1. Al2BiTe3 (P-3m1): ML-HSE06 hybrid DFT predicted bandgap energy 0.06 eV
2. Bi9Al14F9 (P321): ML-HSE06 hybrid DFT predicted bandgap energy 0.62 eV